Properties predicted by machine learning for materials that may not exist (not calculations)

Within ML-HSE06+SOC, In0.125Al0.1875Ga0.6875N/Mg0.1875Zn0.8125O on ZnO(0001) (remark: this method failed a lab check) is found to have a conduction band offset ΔEc (positive if lower in In0.125Al0.1875Ga0.6875N) of 0.04 eV. Within ML-r2SCAN+rVV10, the monoclinic As2Te3(100)/orthorhombic V3B4(112) interface (remark: this method failed a lab check) is found to have a work of interfacial separation of 1.43 J/m2.